Neural-network predictions for possibly hypothetical materials (not calculations):

Ga6Zn3Ge2N10 in Pmma by ML-r²SCAN -> clamped-ion permittivity ε_∞ computed with the r2SCAN functional 6.21
MnRb2S2 in Ibam by ML-r2SCAN+rVV10 and HSE06 -> high-frequency dielectric constant 3.54
ThSrO3 in Pbam by ML-HSE -> high-frequency dielectric constant 3.66
Dy2Mg3Si3O12 in Ia-3d by ML-r2SCAN+U and HSE06 -> high-frequency dielectric constant 3.03
Ta2Ca4O9 in P-6 by ML-r2SCANh -> high-frequency dielectric constant 3.49
Zn3K2S4 in Ibam by ML-r²SCAN -> clamped-ion permittivity ε_∞ computed with the r2SCAN functional 4.25
SiSn35GeC37 in P1 by ML-r²SCAN -> clamped-ion permittivity ε_∞ computed with the r2SCAN functional 9.5
Fe2ZnVCa2F18 in C2/c by ML-r2SCAN+U and HSE06 -> high-frequency dielectric constant 2.35
W2Sr3O9 in P63/mmc by ML-r²SCAN -> clamped-ion permittivity ε_∞ computed with the r2SCAN functional 3.93
Zn2SiSe4 in Pnma by ML-r2SCAN and PBEsol+U -> high-frequency dielectric constant 6.49
strontium selenide (SrSe) in Cmcm by ML-r2SCAN and r2SCAN+rVV10 -> high-frequency dielectric constant 4.89
ZnZr4Sr4O13 in P-421c by ML-r²SCAN -> high-frequency dielectric constant 4.24
PtSrF6 in R-3 by ML-r²SCAN -> high-frequency dielectric constant 2.40
TiZr15O32 in P1 by ML-r²SCAN -> clamped-ion permittivity ε_∞ computed with the r2SCAN functional 5.00
Be4Te3Se in P-4m2 by ML-HSE -> high-frequency dielectric constant 6.44
Al2CdTe4 in I-4 by ML-r²SCAN -> clamped-ion permittivity ε_∞ computed with the r2SCAN functional 7.10
Ca2Mg(PO4)2·2H2O in P-1 by ML-HSE -> high-frequency dielectric constant 2.64
VSc2MnO6 in P1 by ML-r2SCAN+U and HSE06 -> high-frequency dielectric constant 4.82
Au3In2O10H5 in C2/c by ML-r²SCAN -> clamped-ion permittivity ε_∞ computed with the r2SCAN functional 4.82
Bi2GeS4 in R-3m by ML-HSE -> high-frequency dielectric constant 13.9
Cd4CsP3 in P4/mmm by ML-HSE -> high-frequency dielectric constant 8.6
Be3P7 in P-1 by ML-r²SCAN -> clamped-ion permittivity ε_∞ computed with the r2SCAN functional 9.3
Fe3CrSbAsO15 in C2 by ML-r2SCAN+U and HSE06 -> high-frequency dielectric constant 4.44
In6TeO12 in R-3 by ML-r²SCAN -> clamped-ion permittivity ε_∞ computed with the r2SCAN functional 4.34